Provenance: each value below was estimated by a machine-learned model emulating the named method, and none was calculated or measured. Some random noise has been added.

As for Sn occupying one Ge site at an interface site in the ErGa3/germanium(001) stack (remark: an idealized interface), the segregation energy (best interface site versus semiconductor bulk, negative values favour pile-up) with estimated r2SCAN comes out at -0.1 eV.
Entry for Al on the Si sublattice placed at the Sc3Si5-on-SiGe(110) interface (remark: an idealized interface): estimated r2SCAN dopant segregation energy (positive if the dopant prefers the semiconductor interior to every interface site) = -1.12 eV.
Within estimated r2SCAN, the interfacial segregation energy (energy at the preferred interface site, taking the semiconductor interior as zero) for the RhGa/silicon(001) heterointerface hosting interstitial Fe (remark: an idealized interface) comes to -1.79 eV.
Within the estimated r2SCAN approximation, the segregation energy (negative when the best interface site is more stable than a site inside the semiconductor) for the Cl_i defect in the interfacial region of a-La0.9Ga0.1O1.5/SiGe(001) (remark: an idealized interface; a learned potential made the glass) takes the value -3.88 eV.
For a single Fe interstitial at the interface of a-Ba0.8La0.2O1.1 on silicon(001) (remark: an idealized interface; a learned potential made the glass), the segregation energy (best interface site versus semiconductor bulk, negative values favour pile-up) at the estimated r2SCAN level of theory is -0.2 eV.
If you need the interface segregation energy (lowest-energy interface site minus semiconductor bulk site) for a single Mg atom replacing Si at the interface of silicon(110) with an overlayer of palladium (remark: an idealized interface), estimated r2SCAN gives about -3.1 eV.
In the estimated r2SCAN description of substitutional S on the Si site where a-Si0.9Ge0.1O2 meets silicon(001) (remark: an idealized interface; a learned potential made the glass), the segregation energy per atom (most stable interface position minus a position inside the semiconductor) is -3.37 eV.
Property: best-site segregation energy (interface minus semiconductor interior); system: the Au_i defect placed at the europium (bcc)-on-germanium(001) interface (remark: an idealized interface); estimated r2SCAN value: about -2.6 eV.
For the Bi_Si substitutional defect at the silicon(001) face beneath a layer of a-Ta0.6Si0.4O2.3 (remark: an idealized interface; a learned potential made the glass), we find the estimated r2SCAN interfacial segregation energy to be -0.3 eV.
Based on estimated r2SCAN, the best-site segregation energy for the Mo interstitial at an interface site in the strontium monosilicide/germanium(001) stack (remark: an idealized interface) is estimated at -2.2 eV.
The dopant segregation energy (positive if the dopant prefers the semiconductor interior to every interface site) obtained with estimated r2SCAN for In on the Ge sublattice at the interface that germanium(110) forms with dinickel silicide (Co2Si type) (remark: an idealized interface) is -1.1 eV.
In the estimated r2SCAN description of an interstitial Sc atom at the germanium(111) face beneath a layer of molybdenum (remark: an idealized interface), the segregation energy (best interface site versus semiconductor bulk, negative values favour pile-up) is about -3.1 eV.
Note on an extra Au atom between lattice sites at an interface site in the TaV2/silicon(110) stack (remark: an idealized interface): interface segregation energy (referenced to the dopant inside the semiconductor, negative if the best interface site attracts it) with estimated r2SCAN is about -3.5 eV.
Result for an extra Cu atom between lattice sites at the boundary between silicon(111) and a film of Pd5B2 (remark: an idealized interface), estimated r2SCAN level, segregation energy (best interface site versus semiconductor bulk, negative values favour pile-up): -1.44 eV.
The estimated r2SCAN result for the dopant segregation energy of C on a host lattice site at the plane of contact between TaNi2 and silicon(111) (remark: an idealized interface) is -0.1 eV.
Question: For an extra Ni atom between lattice sites at the interface that germanium(001) forms with a-PrYO3 (remark: an idealized interface; a learned potential made the glass), what is the interfacial dopant segregation energy in estimated r2SCAN? Answer: about -0.6 eV.
